Estimated by a model fitted to DFT

1. CaCu5-type ThIr₅(112̄1)/hexagonal LaZn₅(112̄1) interface: ML-r²SCAN+rVV10 work of separation 4.3 J/m²
2. cubic ZnS(100)/cubic CuBr(100) interface: ML-r²SCAN+rVV10 work of separation 1.5 J/m²
3. cubic SrZrO₃(110)/tetragonal LaCuOSe(100) interface: ML-r²SCAN+rVV10 work of separation 1.1 J/m²
4. cubic HoTl(111)/rhombohedral Bi(0001) interface: ML-r²SCAN+rVV10 work of separation 1.5 J/m²